Formula & Space group & Theory & Result \\
\hline
monoclinic Ca₃Pd₄Hf₇ & #12 & ML-r²SCAN & ε_2 at 3 eV excluding the intraband (Drude) term 9.9 \\
triclinic Te₇H₆ClFN₂S & #2 & ML-r2SCAN+rVV10 shifted to the HSE06 gap & refractive index n (λ = 589 nm) 3.44 \\
triclinic Cs₄HgAs₂S₈ & #2 & ML-HSE06 & estimated smallest same-k valence-to-conduction gap with SOC 3.05 eV \\
In3Te3H2Cl & P1 & ML-r2SCAN+rVV10 & energy difference between the first and second conduction bands 0.62 eV \\
orthorhombic Mg₂ZrV₂O₆ & #62 & ML-r2SCAN+U & μ_0M 0.003 T \\
tetragonal KPb₂Br₅ & #140 & ML-r2SCAN shifted to the HSE06 gap with spin–orbit coupling & estimated absorption edge offset above E_g 0.181 eV \\
triclinic Ba₂Mg₂Fe & #2 & ML-r²SCAN & degree of transport spin polarisation 23 % \\
hexagonal Zn₄Cr₄O₁₃ & #191 & ML-r²SCAN & energy advantage of parallel spin alignment over the best alternative arrangement 4 meV per magnetic atom \\